{"compound": "O6 V1 Y3", "space_group": "R-3", "method": "ML-r2SCAN+U", "predicted least direct gap [eV]": 1.5}
{"compound": "Ag1 La1 Zn2", "space_group": "I-4m2", "method": "ML-r²SCAN", "resistivity times mean free path [×10⁻¹⁶ Ω m²]": 16}
{"compound": "Fe1 O7 Te2", "space_group": "P1", "method": "ML-r²SCAN", "magnetisation [T]": 0.01}
{"compound": "La2Th5Ca2", "space_group": "P-1", "method": "ML-r²SCAN", "resistivity times mean free path along worst axis [×10⁻¹⁶ Ω m²]": 28}
{"compound": "N2 Na1 O6 Tl1 (11-1) surface", "space_group": "C2/c", "system": "from the bulk band edges", "method": "ML-HSE", "electron affinity [eV]": 2.9}
{"compound": "C16H12Cl2CoN8", "space_group": "P-1", "method": "ML-r2SCAN+rVV10", "longitudinal sound speed [km/s]": 3.8}
{"compound": "Ca1 Ni2 O8 Sb2", "space_group": "P1", "method": "ML-r2SCAN+U", "highest phonon frequency [cm-1]": 761}
{"compound": "Al1 Ca3 N3 (210) surface", "space_group": "P4/mmm", "system": "from the bulk band edges", "method": "ML-r²SCAN", "electron affinity [eV]": 1.7}